Output of a DFT surrogate for materials that may not exist

WLiSbO6 (space group Pna2_1), (010) surface; ML-r2SCAN meta-GGA; predicted gap at face 3.08 eV